Formula, Space group, Functional, Result
monoclinic Si₃Ni₁₂Te₈Se₁₆, C2, ML-r2SCAN+U, average linear thermal expansivity at room temperature 10 10⁻⁶/K
tetragonal CrIrB₂, I4̄m2, "ML-r2SCAN, quasi-harmonic to first order", mean linear thermal expansion coefficient at room temperature from r2SCAN 7 10⁻⁶/K
tetragonal ZrMgN, I4₁md, "ML-r2SCAN, quasi-harmonic to first order", mean linear thermal expansion coefficient at room temperature from r2SCAN 7 10⁻⁶/K
tetragonal MgRu₅Ga, P4/mmm, ML-r²SCAN, average linear thermal expansivity at room temperature 9 10⁻⁶/K
orthorhombic NiGePb₂W₂O₁₀, Cmcm, "ML-r2SCAN, quasi-harmonic to first order", mean linear thermal expansion coefficient at room temperature from r2SCAN 7 10⁻⁶/K
ScMn13GaFe3, P-3m1, "ML-r2SCAN, quasi-harmonic to first order", mean linear thermal expansion coefficient at room temperature from r2SCAN 15 10⁻⁶/K
tetragonal LaTeS, P4/nmm, "ML-r2SCAN, quasi-harmonic to first order", mean linear thermal expansion coefficient at room temperature from r2SCAN 16 10⁻⁶/K
tetragonal BaCuSn₃, I4mm, "ML-r2SCAN+rVV10, quasi-harmonic to first order", mean linear thermal expansion coefficient at room temperature from r2SCAN 16 10⁻⁶/K
CsZr4N5, I4/m, "ML-r2SCAN, quasi-harmonic to first order", mean linear thermal expansion coefficient at room temperature from r2SCAN 8 10⁻⁶/K
tetragonal Ti₂Sr, I4/mcm, "ML-r2SCAN, quasi-harmonic to first order", mean linear thermal expansion coefficient at room temperature from r2SCAN 13 10⁻⁶/K
Au2AlP3S12, P-42m, "ML-r2SCAN+rVV10, quasi-harmonic to first order", mean linear thermal expansion coefficient at room temperature from r2SCAN 14 10⁻⁶/K
orthorhombic V₄FeSi₃C, Immm, ML-r²SCAN, average linear thermal expansivity at room temperature 8 10⁻⁶/K
SrPbF4, I41/amd, "ML-r2SCAN, quasi-harmonic to first order", mean linear thermal expansion coefficient at room temperature from r2SCAN 20 10⁻⁶/K
TiCo2B4, Immm, "ML-r2SCAN, quasi-harmonic to first order", mean linear thermal expansion coefficient at room temperature from r2SCAN 6 10⁻⁶/K
tetragonal CoGa₄Zn, I4/mcm, "ML-r2SCAN, quasi-harmonic to first order", mean linear thermal expansion coefficient at room temperature from r2SCAN 17 10⁻⁶/K
hexagonal Zr₇N₈, P6̄2m, "ML-r2SCAN, quasi-harmonic to first order", mean linear thermal expansion coefficient at room temperature from r2SCAN 7 10⁻⁶/K